Properties predicted by machine learning for materials that may not exist

| compound | space group | case | functional | remark | result |
|---|---|---|---|---|---|
| orthorhombic NiY<sub>2</sub>CaO<sub>5</sub> | Immm | (001) surface plane | ML-r²SCAN+U | - | ionisation energy 4.81 eV |
| cubic CaO(100) on top of orthorhombic Sb<sub>2</sub>Se<sub>3</sub>(100) | - | - | ML-r²SCAN+rVV10 with HSE06 band edges | - | VBM of CaO relative to Sb<sub>2</sub>Se<sub>3</sub> -0.34 eV |
| Sr<sub>0.5</sub>Pb<sub>0.5</sub>Zr<sub>0.75</sub>Hf<sub>0.25</sub>O<sub>3</sub>/SrSnO<sub>3</sub> on PrScO<sub>3</sub>(001) | - | - | an ML model of a dielectric-dependent hybrid with spin–orbit coupling | this method failed a lab check | CBM of SrSnO<sub>3</sub> relative to Sr<sub>0.5</sub>Pb<sub>0.5</sub>Zr<sub>0.75</sub>Hf<sub>0.25</sub>O<sub>3</sub> -1.30 eV |
| In<sub>0.3125</sub>Ga<sub>0.6875</sub>As<sub>0.5</sub>P<sub>0.5</sub>/Al<sub>0.75</sub>Ga<sub>0.25</sub>As<sub>0.9375</sub>Sb<sub>0.0625</sub> on GaAs(001) | - | - | ML-HSE06 with spin–orbit coupling | this method failed a lab check | VBM of In<sub>0.3125</sub>Ga<sub>0.6875</sub>As<sub>0.5</sub>P<sub>0.5</sub> relative to Al<sub>0.75</sub>Ga<sub>0.25</sub>As<sub>0.9375</sub>Sb<sub>0.0625</sub> 0.09 eV |